Properties predicted by machine learning for known or invented materials:

Calculations on Ge0.875Sn0.125/Si0.25Ge0.75 on Si0.96Ge0.04(110) with ML-HSE06 + spin-orbit coupling (remark: this method failed a lab check) yield an Ec(second layer) - Ec(first layer) of 0.23 eV.
Calculations on AlAs0.5Sb0.5/In0.5Al0.4375Ga0.0625As0.875Sb0.125 on InP(001) with ML-HSE06 + spin-orbit coupling (remark: this method failed a lab check) yield an Ec(second layer) - Ec(first layer) of -0.47 eV.
With ML-HSE06 + spin-orbit coupling, we obtain for In0.125Al0.3125Ga0.5625Sb/In0.5625Ga0.4375As on InP(001) (remark: this method failed a lab check) an Ec(second layer) - Ec(first layer) of -0.90 eV.
With ML-HSE06 + spin-orbit coupling, we obtain for the AlAsP (P fraction 0.625)/Al₀.₃₇₅Ga₀.₆₂₅As₀.₉₃₇₅P₀.₀₆₂₅ interface grown on In₀.₀₆₂₅Al₀.₉₃₇₅P(001) (remark: this method failed a lab check) an Ec(second layer) - Ec(first layer) of 0.45 eV.
Calculations on the SiGe (Ge fraction 0.5625)/Si₀.₈₄₃₇₅Ge₀.₁₂₅Sn₀.₀₃₁₂₅ interface grown on Ge(110) with ML-HSE06 + spin-orbit coupling (remark: this method failed a lab check) yield an Ec(second layer) - Ec(first layer) of -0.24 eV.
With ML-HSE06 + spin-orbit coupling, we obtain for the In₀.₄₃₇₅Al₀.₁₈₇₅Ga₀.₃₇₅As/In₀.₅₆₂₅Al₀.₄₃₇₅As₀.₇₅Sb₀.₂₅ interface grown on InSb(001) (remark: this method failed a lab check) an Ec(second layer) - Ec(first layer) of 0.43 eV.
Calculations on In0.25Al0.75P/GaP on GaAs(001) with ML-HSE06 + spin-orbit coupling (remark: this method failed a lab check) yield an Ec(second layer) - Ec(first layer) of 0.09 eV.
Calculations on Si0.15625Ge0.71875Sn0.125/Si0.375Ge0.625 on GaAs(001) with ML-HSE06 + spin-orbit coupling (remark: this method failed a lab check) yield an Ec(second layer) - Ec(first layer) of -0.13 eV.